Compound & Symmetry & Functional & Plasma frequency ω$_{p}$ [eV] \\
\hline
Tb$_{4}$GeAl$_{15}$ & R$\bar{3}$m & ML-r2SCAN & 4.00 \\